Learned estimates of DFT results (not first-principles results):

With an ML model of a learned potential, we obtain for Si17S70Ga13 glass a specific mass of 2.12 g/cm3.
With an ML model of a learned potential, we obtain for amorphous Si34Te35Se31 a specific mass of 3.64 g/cm3.